Q: What does ML-r2SCAN+rVV10 give for In$_5$P$_3$(111) [No. 140]?
A: The vacuum work function is 4.26 eV.

Q: What does ML-r2SCAN+rVV10 give for amorphous Ta83Ba9Ti8 oxide (remark: a learned potential made the glass)?
A: The E is 86 GPa.

Task: estimate the ML-r2SCAN+rVV10 result for Hf$_2$FeP$_2$(10-10) [No. 194].
Answer: vacuum work function 4.24 eV

Q: What does ML-r²SCAN give for a crystalline Tc$_3$Mo/amorphous ZrO$_2$ gate stack, interfacial oxygen 7 nm⁻² (remark: a learned potential made the glass)?
A: The unrelaxed interfacial separation energy per unit area is 2.48 J m-2.

Q: What does ML-r2SCAN+rVV10 give for K$_2$PdCl$_6$ (111) (Fm-3m) deposited on CdTe (111)B (F-43m) (remark: this method failed a lab check)?
A: The interfacial work of separation is 0.39 J m-2.

Task: estimate the ML-r²SCAN result for La$_2$Cu$_2$Al$_3$ [No. 12].
Answer: elastic shear modulus 37.6 GPa

Q: What does ML-r2SCAN+rVV10 give for NiBr$_2$ (0001) (R-3m) deposited on CuAlTe$_2$ (001) (I-42d) (remark: this method failed a lab check)?
A: The interfacial work of separation is 0.14 J m-2.

Q: What does ML-r2SCAN+U give for ScGa2MoO6 [C2/c] (remark: without LO-TO splitting)?
A: The maximum zone-center phonon frequency (no LO-TO splitting) is 743 cm-1.

Q: What does ML-r²SCAN give for copper containing dissolved tellurium at 750 kelvin?
A: The Gibbs energy of GB segregation is -0.92 eV.

Q: What does ML-PBEsol + spin-orbit coupling give for Fe$_2$Co$_3$PdPt [No. 44]?
A: The electrical resistivity at 300 K is 6.3 μΩ-cm.

Q: What does ML-HSE06 + spin-orbit coupling give for the junction between In$_{0.3125}$Al$_{0.3125}$Ga$_{0.375}$As$_{0.5}$Sb$_{0.5}$ and GaAsSb (Sb content 87.5%), strained to In$_{0.75}$Al$_{0.25}$As (001) (remark: this method failed a lab check)?
A: The conduction band offset of GaAs$_{0.125}$Sb$_{0.875}$ with respect to In$_{0.3125}$Al$_{0.3125}$Ga$_{0.375}$As$_{0.5}$Sb$_{0.5}$ is 0.09 eV.

Q: What does ML-r2SCAN+rVV10 give for Se$_3$SN$_4$Cl$_4$O$_{16}$ [No. 4]?
A: The effective mass of a hole (m*$_h$) is 10.9 m_e.

Q: What does ML-r2SCAN with HSE06 band edges give for interstitial Ca in Ca2Ti7O16 [R-3] (in the growth that favours it most) (remark: further charges may be stable)?
A: The defect formation energy with E$_F$ halfway between the VBM and CBM is 1.63 eV.

Q: What does ML-r²SCAN give for Cu$_6$HZn$_5$ [No. 71]?
A: The Drude plasma energy ħΩ_p is 8.07 eV.

Task: estimate the ML-r2SCAN+rVV10 with HSE06 band edges result for Ar (100) (Fm-3m)/ZrO$_2$ (100) (Pca2$_1$), coincidence cell 2.
Answer: valence band offset of Ar with respect to ZrO$_2$ -2.81 eV

Task: estimate the ML-r²SCAN result for amorphous 58.7B$_2$O$_3$-41.3WO$_3$ (mol%) (remark: a learned potential made the glass).
Answer: DC dielectric constant 5.67

Task: estimate the ML-r²SCAN result for Fe$_3$MnNb$_{12}$O$_{36}$(-311) [No. 1].
Answer: γ$_{surf}$ 0.83 J m-2

Q: What does ML-HSE06 give for a-Ge$_9$Se$_{91}$ (remark: a learned potential made the glass)?
A: The estimated energy gap excluding band tails is 2.29 eV.

Task: estimate the ML-r2SCAN, quasi-harmonic to first order result for ordered Ca$_{0.5}$Ba$_{0.5}$Zn$_5$ [No. 47].
Answer: average linear CTE at 300 K (r2SCAN) 21.7 10⁻⁶/K

Q: What does ML-r²SCAN give for Tm$_2$CdO$_2$Cl$_4$ [No. 115]?
A: The effective mass of a hole (m*$_h$) is 2.02 m_e.

Q: What does ML-r²SCAN give for the (10-17) surface of Ca3Mg2As2Se2 [R-3m]?
A: The ionization potential (IP) is 4.15 eV.

Task: estimate the ML-r2SCAN+rVV10 result for BaAg$_2$GeSeS$_3$ [No. 1] (remark: without LO-TO splitting).
Answer: maximum zone-center phonon frequency (no LO-TO splitting) 387 cm-1

Task: estimate the ML-r2SCAN+U result for ZnMn$_2$F$_6$(110) [No. 136].
Answer: ionization potential (IP) 6.51 eV

Task: estimate the ML model of a learned potential result for amorphous 54.8SiO$_2$-18.5Sc$_2$O$_3$-18.5Al$_2$O$_3$-8.2TiO$_2$ (mol%).
Answer: density 2.80 g cm⁻³

Q: What does ML-r2SCAN+rVV10 give for Pd$_3$Cu$_2$(0001) [No. 166]?
A: The vacuum work function is 5.27 eV.

Q: What does ML-r2SCAN with HSE06 band edges give for substitutional F on the O site in Cd$_2$(SO$_4$)(OH)$_2$ [No. 15] (optimal growth conditions for forming the defect) (remark: further charges may be stable)?
A: The defect formation energy with E$_F$ halfway between the VBM and CBM is 0.20 eV.

Task: estimate the ML-HSE06 + spin-orbit coupling result for In0.5Ga0.5As0.9375Sb0.0625/CdS0.6875Te0.3125 on GaAs0.625Sb0.375(001) (remark: this method failed a lab check).
Answer: valence band offset of In$_{0.5}$Ga$_{0.5}$As$_{0.9375}$Sb$_{0.0625}$ with respect to CdS$_{0.6875}$Te$_{0.3125}$ 0.54 eV

Q: What does ML-r²SCAN give for a (101)-oriented surface of zinc nitride (Zn$_3$N$_2$) [No. 60]?
A: The ionization potential (IP) is 4.23 eV.

Task: estimate the ML-r²SCAN result for Mo$_2$Sn$_2$Ti [No. 194].
Answer: α$_V$/3 at 300 K 9.1 10⁻⁶/K

Q: What does ML-r²SCAN give for TaPd$_4$As$_3$ [No. 123]?
A: The Drude plasma energy ħΩ_p is 4.44 eV.

Q: What does ML-r²SCAN give for a MgSc/amorphous ZrO$_2$ gate stack (remark: a learned potential made the glass; this method failed a lab check)?
A: The effective work function (EWF) is 3.54 eV.

Q: What does ML-r²SCAN give for Nb$_2$CoIr$_5$ [No. 55]?
A: The Drude plasma energy ħΩ_p is 3.70 eV.